Predictions of a model fitted to DFT for real and hypothetical materials.

crystal  theory  shortest nearest-neighbor distance across the interface [Å]
P6₃/mmc gallium(II) sulfide (0001)/F-43m indium phosphide (110) junction  ML-r2SCAN+rVV10  3.44
Fm-3m triiron silicide (111)/I4₁/amd zirconium silicate (110) junction  ML-r2SCAN+rVV10  1.90
Immm Rb₂PtS₂(011)/P2₁/c Co₂Al₉(001) junction  ML-r2SCAN+rVV10  2.29
Fm-3m lithium fluoride (100)/P6₃/mmc rhodium monosulfide (0001) junction  ML-r2SCAN+rVV10  2.61
P6₃/mcm Hf₅Si₃(0001)/Pm-3m ScPt(111) junction  ML-r2SCAN+rVV10  2.48
P-3m1 TiSe2(0001) on Fm-3m LuS(100)  ML-r2SCAN+rVV10  2.73
Pnma praseodymium scandate (100)/Pmc2₁ ScAlN₂(110) [wurtzite (10-10)] junction  ML-r2SCAN+rVV10  1.82
Cmcm Fe₃Al₂Si₄(010)/Fm-3m triiron aluminide (110) junction  ML-r2SCAN+rVV10  2.31
F-43m beryllium sulfide (110)/I4/mcm Ta₅Ge₃(110) junction  ML-r2SCAN+rVV10  2.30
Cmce phosphorus(010)/I-42d CuBS₂(103) junction  ML-r2SCAN+rVV10  2.34
Fm-3m platinum(111)/F-43m aluminum antimonide (110) junction  ML-r2SCAN+rVV10  2.38
Fm-3m lead selenide (110)/Fddd titanium digermanide (001) junction, coincidence cell 3  ML-r2SCAN+rVV10  2.56